Surrogate-model predictions

Calculations on interstitial C adjacent to the O monovacancy in α-quartz SiO2 with surrogate HSE06 (remark: shallow levels aren't counted) yield a thermodynamic charge transition level (-1/-2) from the valence band of 6.8 eV. Calculations on the Re_Al-Co_i pair in theta-Al2O3 with surrogate HSE06 yield a fixed-charge binding energy (q = -2) of 0.9 eV. Calculations on an interstitial F atom immediately neighbouring one In atom in place of a host Si atom in 4H-SiC with ML-HSE06 yield a defect-pair binding energy for In_Si(-1) + F_i(+1) → In_Si–F_i(0) of 0.71 eV. Calculations on beryllium on the titanium site next to phosphorus in place of one oxygen atom in anatase TiO2 with ML-estimated HSE06 yield a binding energy (positive if they attract) (Be_Ti(-2) + P_O(+3) → Be_Ti–P_O(+1)) of 2.31 eV.